Neural-network predictions for real and hypothetical materials (not simulated directly).

We ran ML-r²SCAN on CoPt2Ba4 (R-3m) and found that its predicted band gap with spin-orbit coupling is 0.00 eV.